| Compound | Symmetry | System | Theory | Remark | Result |
|---|---|---|---|---|---|
| hexagonal ruthenium (Ru) | #194 | Ag at infinite dilution | ML-r²SCAN | - | impurity solution energy relative to its pure element 2.03 eV |
| rock salt-type CaO(001)/Re(0001) interface | - | - | ML-r²SCAN+rVV10 with HSE06 band edges | - | electron Schottky barrier 2.47 eV |
| monoclinic CdSiN2 | #14 | - | ML-r²SCAN | - | static relative permittivity 11.4 |
| 76TiO2–11.7Nb2O5–12.3ZrO2 glass (mol%) | - | - | ML-r²SCAN+rVV10 | a learned potential made the glass | ρ 4.30 g/cc |
| CuAlSe2(110)/BiGaO3(001) interface, coincidence cell 3 | - | - | ML-r²SCAN+rVV10 with HSE06 band edges | - | valence band discontinuity ΔEv (positive if higher in CuAlSe2) 1.77 eV |
| TiO2(110) (rutile type)/Al3Sc(111) interface | - | - | ML-r²SCAN+rVV10 | this method failed a lab check | interfacial work of separation 1.84 J/m2 |
| monoclinic C16H14Cl2Cu2N2O2 | #14 | - | ML-r²SCAN+rVV10 | - | effective mass of a hole (m*h) 9.4 m_0 |
| Al(111) on a CaSO4(001) substrate | - | - | ML-r²SCAN+rVV10 | this method failed a lab check | interfacial work of separation 0.26 J/m2 |